Machine-learning estimates, not calculations

ML-estimated HSE06 gives Ni on Hf's site next to Si on O's site in HfO2 [Pca21] a pair binding energy for Ni_Hf[2-] + Si_O[4+] -> (Ni_Hf-Si_O)[2+] (positive means attraction) of 3.99 eV.
surrogate HSE06 predicts that the Cl_i–O_i pair in diamond cubic elemental silicon has a pair binding energy for Cl_i[+] + O_i[0] -> (Cl_i-O_i)[+] (positive means attraction) of 0.72 eV.
ML-HSE06 predicts that the C_Ti–Mg_Ti pair in anatase (titanium(IV) oxide) has a pair binding energy for C_Ti[0] + Mg_Ti[0] -> (C_Ti-Mg_Ti)[0] (positive means attraction) of 1.06 eV.
estimated HSE06 gives the Mg_Si–Mg_Si pair in zircon-type hafnium(IV) silicate a pair binding energy for Mg_Si[2-] + Mg_Si[2-] -> (Mg_Si-Mg_Si)[4-] (positive means attraction) of -1.46 eV.
ML-HSE06 gives interstitial Be next to interstitial H in β-Ga2O3 [C2/m] a pair binding energy for n-type limit, E_F = E_c (positive means attraction) of 0.45 eV.
estimated HSE06 predicts that the Co_i–Li_i pair in diamond (carbon) has a pair binding energy for Co_i[0] + Li_i[0] -> (Co_i-Li_i)[0] (positive means attraction) of 2.51 eV.
estimated HSE06 predicts that the Be_Ga–Cl_i pair in CuAu-I ordered In0.5Ga0.5As [P-4m2] (alloy in an ordered configuration) has a pair binding energy for Be_Ga[-] + Cl_i[+] -> (Be_Ga-Cl_i)[0] (positive means attraction) of 0.81 eV.
surrogate HSE06 gives Be on B's site next to Sc on B's site in cubic BAs [F-43m] a pair binding energy for Be_B[-] + Sc_B[0] + h⁺ -> (Be_B-Sc_B)[0] (positive means attraction) of 0.27 eV.
ML-HSE06 gives F on O's site next to interstitial O in α-Al2O3 [R-3c] a pair binding energy for F_O[+] + O_i[0] -> (F_O-O_i)[+] (positive means attraction) of 0.27 eV.
ML-estimated HSE06 predicts that the Sr_Ge–H_i pair in diamond-cubic germanium [Fd-3m] has a pair binding energy for Sr_Ge[0] + H_i[+] -> (Sr_Ge-H_i)[+] (positive means attraction) of 1.03 eV.
ML-estimated HSE06 predicts that Hf on In's site next to interstitial Na in InGaZnO4 [P2/m] (an ordered alloy) has a pair binding energy for E_F = E_v + E_g/2 (positive means attraction) of -0.23 eV.
ML-predicted HSE06 predicts that the F_N–Fe_i pair in wurtzite gallium mononitride [P63mc] has a pair binding energy for F_N[2+] + Fe_i[+] -> (F_N-Fe_i)[3+] (positive means attraction) of -1.05 eV.
ML-estimated HSE06 gives the C_O–V_O pair in wurtzite beryllium monoxide a pair binding energy for C_O[4+] + V_O[2+] -> (C_O-V_O)[6+] (positive means attraction) of -3.45 eV.
ML-HSE06 predicts that the B_In–Cr_i pair in zincblende indium monophosphide has a pair binding energy for B_In[0] + Cr_i[+] -> (B_In-Cr_i)[+] (positive means attraction) of 0.3 eV.
ML-HSE06 gives Ta on Sn's site next to interstitial Cl in rutile SnO2 [P42/mnm] a pair binding energy for neutral defects (positive means attraction) of -0.12 eV.
estimated HSE06 gives the Ti_Si–Y_Si pair in sinoite (disilicon dinitride oxide) a pair binding energy for Ti_Si[0] + Y_Si[-] -> (Ti_Si-Y_Si)[-] (positive means attraction) of 0.27 eV.
ML-predicted HSE06 gives the Y_Al–Cr_i pair in wurtzite aluminium nitride [P63mc] a pair binding energy for neutral defects (positive means attraction) of 0.49 eV.
estimated HSE06 predicts that In on W's site next to interstitial Li in 2H-WS2 [P63/mmc] has a pair binding energy for In_W[2-] + Li_i[+] -> (In_W-Li_i)[-] (positive means attraction) of 0.92 eV.
ML-HSE06 predicts that the Lu_Al–Nb_Al pair in zincblende aluminium arsenide [F-43m] has a pair binding energy for Lu_Al[0] + Nb_Al[+] -> (Lu_Al-Nb_Al)[+] (positive means attraction) of 0.12 eV.
surrogate HSE06 gives the Cl_i–Si_i pair in 3C-carborundum [F-43m] a pair binding energy for neutral defects (positive means attraction) of 2.08 eV.
ML-HSE06 predicts that the P_O–S_O pair in tetragonal strontium titanium trioxide [I4/mcm] has a pair binding energy for P_O[3+] + S_O[0] -> (P_O-S_O)[3+] (positive means attraction) of 0.59 eV.
surrogate HSE06 predicts that the Ba_In–V_In pair in bixbyite diindium trioxide has a pair binding energy for Ba_In[0] + V_In[+] -> (Ba_In-V_In)[+] (positive means attraction) of 2.33 eV.
ML-predicted HSE06 predicts that N on As's site next to Nb on Ga's site in zinc-blende GaAs [F-43m] has a pair binding energy for N_As[0] + Nb_Ga[2+] -> (N_As-Nb_Ga)[2+] (positive means attraction) of -0.09 eV.
estimated HSE06 gives the O_N–Sn_B pair in zincblende boron nitride a pair binding energy for O_N[-] + Sn_B[-] -> (O_N-Sn_B)[2-] (positive means attraction) of 3.39 eV.